CaTi2Ta2N5 (R-3m, rhombohedral) was studied in ML-r²SCAN, where its formation energy per atom equals -1.6 eV/atom. Within ML-r²SCAN+rVV10 with HSE06 band edges, an antimony antisite on the aluminum site (Sb(Al)) in In4AlSb5 (R3m, rhombohedral) (remark: further charges may be stable) is found to have a trap level E_t − E_v (+1/0) of 0.4 eV. Sr4NPCl2 (P2/m, monoclinic) was studied in ML-r²SCAN+rVV10, where its formation energy per atom equals -1.8 eV/atom. Within ML-r²SCAN with HSE06's shift, a-HfTaOx (Hf:Ta = 81:19) (remark: a learned potential made the glass; this method failed a lab check) is found to have a predicted E_Tauc of 5.0 eV. The (112) face of Y2NiPt4Ga3 (P-4m2, tetragonal) was studied in ML-r²SCAN, where its surface energy per unit area equals 1.3 J m-2. Within ML-r²SCAN+rVV10, Pna21 ZnSiN2(010) on Fm-3m TbN(100) (remark: this method failed a lab check) is found to have an ideal work of separation (W_sep) of 1.7 J m-2. Na3PS4 (Pnma) was studied in ML-r²SCAN+rVV10, where its shear modulus equals 12 GPa. Within an ML model of a dielectric-dependent hybrid with spin–orbit coupling, SrHf0.5Ge0.5O3/SrSnO3 on KTaO3(001) (remark: this method failed a lab check) is found to have a CBO (second layer relative to the first layer) of -2.7 eV. Within ML-r²SCAN+U, CaTiF5 (P2_1/c, monoclinic) is found to have an electron effective mass m* of 17 m_0. A titanium atom occupying a scandium lattice site (Ti(Sc)) in ScVO4 (P-1, triclinic) was studied in ML-r²SCAN with HSE06 band edges (remark: further charges may be stable), where its trap level E_t − E_v (+1/0) equals 3.4 eV. iridium containing dissolved yttrium at 550 kelvin was studied in ML-r²SCAN, where its Gibbs energy of GB segregation equals -1.5 eV. Y2Zn2S5 (R-3m, rhombohedral) was studied in ML-r²SCAN+rVV10, where its formation energy per atom equals -1.6 eV/atom. Gd3Al2B3Mo4O18 (P2_1, monoclinic) was studied in ML-r²SCAN+U, where its electron effective mass m* equals 13 m_0. Cs2MgHfO4 (P2/m, monoclinic) was studied in ML-r²SCAN, where its predicted E_g equals 3.2 eV. Within ML-r²SCAN+U, NaCo2F6 (P312, trigonal) is found to have a bulk modulus of 53 GPa. Within ML-r²SCAN, Ti2MnAl6Si3 (P6_3mc, hexagonal) is found to have a bulk modulus of 117 GPa. aluminum containing dissolved mercury at 650 kelvin was studied in ML-r²SCAN, where its Gibbs energy of GB segregation equals -0.4 eV. Within ML-r²SCAN, the (001) surface of Sr2Ir5B4 (Fmmm) is found to have a work function φ of 3.3 eV. Within ML-r²SCAN, a-SiYAlTaOx (Si:Y:Al:Ta = 40:37:13:10) (remark: a learned potential made the glass) is found to have an energy of formation of -3.3 eV/atom. Within ML-r²SCAN+rVV10, InVCl3 (P6_3cm, hexagonal) is found to have a shear modulus of 8 GPa. a-ZrHfAlScOx (Zr:Hf:Al:Sc = 58:19:14:9) was studied in ML-r²SCAN+rVV10 (remark: a learned potential made the glass), where its modulus of elasticity in tension equals 143 GPa. Ag2MgSnTeSe3 (P1, triclinic) was studied in ML-HSE, where its predicted E_g equals 1.2 eV. The (121) face of VCrGe2 (Pbam, orthorhombic) was studied in ML-r²SCAN, where its surface energy per unit area equals 1.5 J m-2. Within ML-r²SCAN, a crystalline Nb3Os/amorphous SiO2 stack (remark: a learned potential made the glass) is found to have a work per unit area to separate the interface without relaxation of 2.3 J m-2.